Compound; Space group; Functional; Static dielectric constant
BaBi3O36P9Zr4; Cc; ML-DFT (r2SCAN); 14.8
Na2O10Sc2TeTm2; P21/c; ML-DFT (r2SCAN); 15.0
B2Ba2CaO9Y2; Pnnm; ML-r2SCAN0; 13.4
Ac3KNaO33P9Sb2; R-3m; ML-DFT (r2SCAN); 8.2
CdZn4O5; Pca21; ML-r2SCAN+U, with HSE06's ε∞; 9.5
FrNiAl2(PO4)3·2H2O; C2/c; ML-r2SCAN+U and HSE06; 6.50
La3Ta5Ti2Sb2O24; P21; ML-r2SCAN+U and HSE06; 38.7
PbS12Zn11; C2; ML-r2SCAN and r2SCAN+rVV10; 10.6
BiGaRh2S6; P21/m; ML-r2SCAN and PBEsol+U; 21.3
In4Se8Sn; R3m; ML-HSEsol; 14.5
O12Sc2Se2Te; Cm; ML-hybrid DFT (HSE06); 8.9
F5HgZr; C2/c; ML-r2SCAN+U and HSE06; 11.6